Estimated by a model fitted to DFT

Task: estimate the estimated HSE06 result for a complex of La on the C site and a Li atom at an interstitial site in 4H-SiC.
Answer: binding energy evaluated at the conduction band's bottom 1.28 eV

Task: estimate the estimated HSE06 result for Ru migration by the interstitial mechanism in HfO2 in Pca21 (polar orthorhombic, charge +4).
Answer: migration barrier 3.19 eV

Task: estimate the ML-predicted HSE06 result for a silicon atom occupying an aluminum site paired with a beryllium atom at an interstitial site in corundum (Al2O3).
Answer: energy gain upon Si_Al(-3) + Be_i(0) → Si_Al–Be_i(-3) 2.13 eV

Q: What does estimated HSE06 give for Al substituting for Ga next to substitutional N on the O sublattice in β-Ga2O3?
A: The binding energy (positive if they attract) (Al_Ga(0) + N_O(+2) → Al_Ga–N_O(+2)) is -0.32 eV.

Task: estimate the ML-predicted HSE06 result for Si on Zr's site next to interstitial Cu in monoclinic ZrO2 (remark: shallow levels aren't counted).
Answer: transition level above valence band (+3/+2) 0.53 eV

Q: What does ML-predicted HSE06 hybrid DFT give for a defect pair of a substitutional Zn dopant and interstitial vanadium in diamond cubic silicon in Fd-3m?
A: The binding energy (positive if they attract) (Fermi level at mid-gap) is 1.96 eV.

Task: estimate the surrogate HSE06 result for W migration by the interstitial mechanism in Y3Al5O12 in Ia-3d (garnet, charge +2).
Answer: migration enthalpy 1.37 eV

Task: estimate the ML-estimated HSE06 result for oxygen replacing a silicon atom beside a C_O substitution in α-quartz SiO2 in P3221.
Answer: fixed-charge binding energy (q = -1) 4.82 eV